Surrogate-model predictions

α-SnO [P4/nmm], 1NN complex of Y substituting for Sn with substitutional Zn on the Sn site by ML-HSE06 -> equilibrium binding energy at the valence band's top 0.14 eV
wurtzite GaN, beryllium interstitial paired with interstitial hydrogen by ML-predicted HSE06 (remark: shallow levels aren't counted) -> charge transition level (+3/+1) below the conduction band minimum 1.76 eV
α-quartz SiO2, Ag on Si's site next to Mg on Si's site by ML-predicted HSE06 (remark: shallow levels aren't counted) -> location of ε(0/-1) above the valence band edge 1.87 eV
HfZrO4 [Pc], complex of substitutional Cd on the Zr sublattice and a Na_i interstitial, an ordered alloy by surrogate HSE06 -> binding energy (positive if they attract) (Cd_Zr(-2) + Na_i(-1) → Cd_Zr–Na_i(-3)) 0.8 eV
baddeleyite (ZrO2), indium atom occupying a zirconium site next to an extra, interstitial manganese atom by ML-estimated HSE06 (remark: shallow levels aren't counted) -> thermodynamic +2/+1 level above the valence band 2.16 eV
InGaZnO4 [P2/m], Zr on Zn's site next to interstitial H, an ordered alloy by ML-estimated HSE06 -> charge-neutral pair binding energy -0.34 eV
InP [F-43m], interstitial Ni diffusion, zinc-blende, charge +1 by ML-r2SCAN -> migration enthalpy 0.59 eV
θ-Al2O3, Nb on the Al sublattice immediately neighbouring substitutional Y on the Al site by ML-predicted HSE06 -> binding energy (positive if they attract) (Fermi level at mid-gap) 0.15 eV
HfO2 [Pca21], Be_i-H_i pair by surrogate HSE06 -> binding energy with pair and constituents neutral 1.67 eV
2H-MoS2, one H atom in an interstitial position immediately neighbouring In occupying one Mo site by ML-estimated HSE06 -> binding energy (attraction positive) for In_Mo(-2) + H_i(+1) → In_Mo–H_i(-1) 1.16 eV
BeO, O-site S with an adjacent O vacancy carrying total charge +2, wurtzite by estimated r2SCAN -> migration barrier 2.78 eV
4H-SiC, Be on Si's site next to F on Si's site by surrogate HSE06 (remark: shallow levels aren't counted) -> location of ε(0/-1) above the valence band edge 1.47 eV
zinc-blende GaAs, vacancy of Ga next to interstitial Cr by estimated HSE06 (remark: shallow levels aren't counted) -> depth of the -1/-2 level below the CBM 0.24 eV
C [Fd-3m], complex of an In_C substitution and a V_C vacancy by ML-HSE06 -> energy gain upon In_C(-1) + v_C(0) → In_C–v_C(-1) 9.37 eV
ZnSe [F-43m], interstitial chromium diffusion, zinc-blende, charge +1 by ML-estimated r2SCAN -> rate-limiting migration barrier 0.49 eV
La2O3 [P-3m1], +1 state of Sc interstitial, hexagonal by estimated r2SCAN -> long-range migration barrier 1.3 eV
BAs, interstitially diffusing Mo in charge state +3, zinc-blende by ML-estimated r2SCAN -> hopping barrier for long-range diffusion 2.6 eV
cubic Sc2O3 [Ia-3], Ca on Sc's site next to Hf on Sc's site by ML-estimated HSE06 -> fixed-charge binding energy (q = -2) -0.08 eV
CaF2 [Fm-3m], As migration by the interstitial mechanism, fluorite-type, charge +5 by ML-estimated r2SCAN -> migration barrier 2.62 eV
anatase TiO2, V_Ti defect with a single Cl interstitial as its nearest neighbour by ML-predicted HSE06 -> binding energy for v_Ti(-4) + Cl_i(+1) → v_Ti–Cl_i(-3) 1.57 eV
BN, diffusing Ru interstitials, q = 0, zinc-blende by ML-r2SCAN -> migration energy 1.71 eV
cubic Y2O3 [Ia-3], F on the O site paired with substitutional Ti on the Y sublattice by ML-predicted HSE06 (remark: shallow levels aren't counted) -> transition level below conduction band (+2/+1) 2.17 eV
GeO2 [P3121], S migration by the interstitial mechanism, α-quartz, charge -2 by ML-predicted HSE06 -> migration enthalpy 0.43 eV
diamond-cubic Ge [Fd-3m], complex formed by a substitutional Sb impurity and a vanadium interstitial defect by ML-HSE06 (remark: shallow levels aren't counted) -> charge-state transition level (1+/0) referenced to the VBM 0.63 eV